Output of a DFT surrogate for possibly hypothetical materials (not calculations).

Interstitial In diffusion in ordered InSb0.875P0.125 (F-43m) (ion charge: 3, path: the easiest) was studied in ML-HSE06 on a learned potential's paths, where its migration energy equals 0.7 eV.
Within ML-r2SCAN on a learned potential's paths, V migration by the vacancy mechanism in Sr3V2Cu3O9 (Pnnm) (charge: 1, path: the easiest) is found to have a migration energy of 2.4 eV.
Na diffusion via vacancies in BaNaScTe2Se (Cmcm) (ion charge: 1, path: the easiest) was studied in ML-HSE06 on a learned potential's paths, where its migration energy equals 0.8 eV.
Within ML-HSE06 on a learned potential's paths, O diffusion via vacancies in caesium uranate (Cs2UO4) (I4/mmm) (ion charge: -2, path: the easiest) is found to have a migration energy of 0.7 eV.